Surrogate-model predictions for real and hypothetical materials:

ML-DFT-r2SCAN gives LiTmAl3Ag (F-43m) a plasma frequency of 3.15 eV. ML-r²SCAN+rVV10 gives BaWO3 (Pm-3m) a predicted band gap of 0.00 eV. ML-DFT-HSE06 predicts that AuInS2 (I-42m) has a predicted band gap of 2.68 eV. ML-DFT-r2SCAN gives the dilute limit of Si doping in Ir (Fm-3m) a solution energy relative to the elemental solute of -0.43 eV. ML-DFT-r2SCAN predicts that YTiZn4 (F-43m) has a plasma frequency of 3.48 eV. ML-DFT-r2SCAN predicts that amorphous Si71Y29 oxynitride with 48% N (remark: a learned potential made the glass) has a static dielectric constant ε0 of 10.7. ML-DFT-r2SCAN gives an amorphous SiO2/HfO2 stack with an oxide layer whose cations are 75% tin and 25% indium (remark: a learned potential made the glass; this method failed a lab check; the HfO2 is largely crystalline) a shift in threshold voltage of -0.043 V. ML-HSE06 + spin-orbit coupling gives InGaAs (12.5% In)/InGaAs (25% In), strained to GaAs (110) (remark: this method failed a lab check) a conduction band offset Ec(In0.25Ga0.75As) − Ec(In0.125Ga0.875As) of -0.08 eV. ML-r²SCAN+rVV10 gives RuAl(110) on B-ended VB2(0001) (aluminium diboride structure) (remark: this method failed a lab check) an ideal work of separation (W_sep) of 4.49 J m⁻². ML-r²SCAN+rVV10 predicts that the monolayer ZrSe2/RhTe2 interface has an energy per unit area to separate the interface into unrelaxed slabs of 0.30 J m⁻². ML-DD-RSH-CAM gives the point defect Li(Mg) in RbMgF3 (P63/mmc) (remark: further charges may be stable) a (0/−1) charge transition level above the VBM of 4.05 eV. ML-G0W0 with spin-orbit coupling predicts that Al5As2P3O20 (P2/c) has a predicted band gap of 7.63 eV. ML-DFT-r2SCAN gives Ta2Se(001) surface (Pbcm) a surface energy per unit area of 0.27 J m⁻². ML-HSE06 + spin-orbit coupling predicts that In0.3125Ga0.6875As0.375Sb0.625/In0.25Al0.75As0.5Sb0.5, strained to Zn0.5Cd0.5Se (001) (remark: this method failed a lab check) has a valence band offset Ev(In0.3125Ga0.6875As0.375Sb0.625) − Ev(In0.25Al0.75As0.5Sb0.5) of 0.51 eV. ML-r²SCAN+rVV10 gives In(101) on Ca-ended CaSnO3(010) (orthorhombic perovskite structure) (remark: this method failed a lab check) an ideal work of separation (W_sep) of 0.71 J m⁻². ML-DFT-r2SCAN predicts that KFeSe2 (C2/c) has an αV/3 at 300 K of 24.4 ppm/K. ML-DFT-r2SCAN gives RuPtAl2(100) surface (P21) a surface energy per unit area of 1.90 J m⁻². ML-DFT-r2SCAN gives the Pb_Zn–Zn_Pb double antisite in Zn2PbO4 (Pnma) (charge: 0) a swap energy ΔE_swap for two nearby atoms of 1.23 eV. ML-r²SCAN with HSE06 band edges gives the YGa2/AlGaN2 (0001) interface (remark: this method failed a lab check) an n-type SBH of 1.57 eV. ML-r²SCAN+rVV10 with HSE06 band edges predicts that bismite-structured Bi2O3 (010) covered by Ir (111) has an n-type SBH of 1.52 eV. ML-DFT-r2SCAN gives a neutral N vacancy in Sr5Sc2Si2N8 (P-31c) (N-rich) a formation enthalpy of 3.23 eV. ML-r²SCAN+rVV10 predicts that wurtzite-structured BeO (10−10) covered by RuAl (110) (remark: this method failed a lab check) has an ideal work of separation (W_sep) of 0.90 J m⁻². ML-DFT-r2SCAN predicts that the Ca2In/c-BN (001) interface has an interface energy E_int of 3.05 J m⁻². ML-r²SCAN+rVV10 predicts that glassy SiO2–ZrO2–La2O3–P2O5 (74 mol% SiO2, 15.5 mol% ZrO2, 6.1 mol% La2O3, 4.4 mol% P2O5) (remark: a learned potential made the glass) has a mass density of 3.13 g cm⁻³.